A fitted model's guesses for known or invented materials (not calculations):

crystal & space group & functional & G-modulus [GPa] \\
\hline
Sc4Au2Te3 & P-3m1 & ML-r²SCAN+D4 & 18.7 \\
AgInGeS4 & I-4, tetragonal & ML-DFT-r2SCAN & 15.2 \\
TbY3MnCo2Ge4 & Cmcm & ML-DFT-r2SCAN & 59 \\
Mg2Nb3AlB12 & P6/mmm & ML-DFT-r2SCAN & 174 \\